Crystal; Symmetry; Case; Method; Remark; Result
ZrGe2/InGaP2(001); -; -; ML-r2SCAN meta-GGA; -; specific interface energy γ_i -0.1 J m⁻²
amorphous ZrO2–crystalline Sc3Al interface; -; -; ML-r2SCAN meta-GGA; "a learned potential made the glass; this method failed a lab check"; effective work function 3.5 eV
amorphous scandium silicon magnesium oxide (Si/(Sc+Si+Mg) = 0.35, Mg/(Sc+Si+Mg) = 0.28); -; -; an ML model of a learned potential; -; mass density (ρ) 3.1 g/cm³
Cl2ILi6O18Sc3; C2/c; native oxygen interstitial; ML-r²SCAN with HSE06 band edges; further charges may be stable; (+/0) thermodynamic transition level above the valence band edge 1.4 eV
two-layer Ta4Fe2NiSe12; -; -; ML-r²SCAN+rVV10; this method failed a lab check; W_sep 0.33 J m⁻²
BLiO4Zn2; Pc; neutral boron vacancy, in the boron-rich limit; ML-r2SCAN meta-GGA; -; formation energy E_f 10.2 eV
B2Na3O12Ta3(21-31); P-62m; from the bulk band edges; ML-HSE06 hybrid DFT; -; IP 8.0 eV
Ag(001) on GeO2(100) (rutile structure); -; -; ML-r²SCAN+rVV10; this method failed a lab check; ideal work of separation 0.7 J m⁻²
Bi2SY3(010); Immm; -; ML-r2SCAN meta-GGA; -; surface formation energy 0.5 J m⁻²
BiCl4Fe(201); P4/nnc; -; ML-r2SCAN meta-GGA; -; IP 5.7 eV
monolayer BiOI on Fe(110); -; -; ML-r²SCAN+rVV10 with HSE06 band edges; this method failed a lab check; n-type barrier height -0.6 eV
Ba2LaIn2O3; Pm; -; ML-r2SCAN meta-GGA; -; shear modulus 23 GPa
Mg6Nb3Se16Ta; Imm2; niobium vacancy; ML-HSE06 hybrid DFT; further charges may be stable; (+/0) thermodynamic transition level above the valence band edge 0.5 eV
SrFeCr2O8; C2/m; -; ML-HSE06 hybrid DFT; -; clamped-ion dielectric permittivity ε(∞) 4.6
InxGa1−xAs (x = 0.375)/In0.25Al0.6875Ga0.0625P, coherently strained to (001)-oriented In0.25Al0.75As; -; -; ML-HSE06 + spin-orbit coupling; this method failed a lab check; CBO (In0.25Al0.6875Ga0.0625P − In0.375Ga0.625As) 0.4 eV
amorphous Si34Al32Ta23Cr11 oxide; -; -; an ML model of a learned potential; -; mass density (ρ) 3.7 g/cm³